KNbO3 in Pnma, (001) face; ML-r2SCAN+rVV10; surface energy: 0.70 J/m2
Ce4HfN16Zr7 in I-4m2, (001) face; ML-DFT-r2SCAN; surface energy: 1.42 J/m2
SnTe8V4 in R3m, (10-14) face; ML-r2SCAN+rVV10; surface energy: 0.43 J/m2
GaZr3 in I-4, (001) face; ML-DFT-r2SCAN; surface energy: 1.78 J/m2
NiSeY in P213, (110) face; ML-RPBE; surface energy: 0.71 J/m2
LaZr3 in P63/mmc, (0001) face; ML-DFT-r2SCAN; surface energy: 1.24 J/m2
HfO6Pb2Zr in Pmma, (001) face; ML-DFT-r2SCAN; surface energy: 0.83 J/m2
GaGe6Te12Y3 in P-1, (10-1) face; ML-DFT-r2SCAN; surface energy: 0.20 J/m2